| formula | theory | remark | n-type SBH [eV] |
|---|---|---|---|
| I-4 Ni3P(110) on I4/mmm K2HgO2(001) | ML-r2SCAN+rVV10 with HSE06 band edges | this method failed a lab check | 1.79 |
| Ccce AuSn4(010) on a Fm-3m Li2S(111) substrate | ML-r2SCAN+rVV10 with HSE06 band edges | this method failed a lab check | 2.50 |
| P4/mmm TiAl(001) on a P-4m2 InGaSb2(001) [zincblende (100)] substrate | ML-r2SCAN+rVV10 with HSE06 band edges | this method failed a lab check | 0.04 |
| Fm-3m Al(100) on a Pm-3m CsPbF3(100) substrate, fit 2 | ML-r2SCAN+rVV10 with HSE06 band edges | this method failed a lab check | 1.39 |
| Pm-3m HoMg(111) on a Pnma GdAlO3(110) substrate | ML-r2SCAN+rVV10 with HSE06 band edges | this method failed a lab check; 4f levels left out | 2.26 |
| I41md NbP(001) on a F-43m GaSb(110) substrate | ML-r2SCAN+rVV10 with HSE06 band edges | this method failed a lab check | 0.62 |
| P6/mmm LaCu2(10-11) on a P63/mmc LaSeF(10-10) substrate | ML-r2SCAN+rVV10 with HSE06 band edges | this method failed a lab check | 0.03 |
| Pm-3m ThTe(110) on a P63mc MgTe(10-10) substrate | ML-r2SCAN+rVV10 with HSE06 band edges | this method failed a lab check | 1.02 |
| Pnma PtSi(011) on a P63/mmc WS2(0001) substrate, fit 2 | ML-r2SCAN+rVV10 with HSE06 band edges | this method failed a lab check | 0.63 |
| Im-3m Ta(100) on a R-3m Bi2Te2S(0001) substrate | ML-r2SCAN+rVV10 with HSE06 band edges | this method failed a lab check | -0.55 |
| P6222 NbGe2(0001) on a P63mc BaBr2(0001) [4H polytype] substrate | ML-r2SCAN+rVV10 with HSE06 band edges | this method failed a lab check | 1.75 |
| Fm-3m Co2FeGa(100) on a Fd-3m La2Hf2O7(110) substrate | ML-r2SCAN+rVV10 with HSE06 band edges | this method failed a lab check | 2.14 |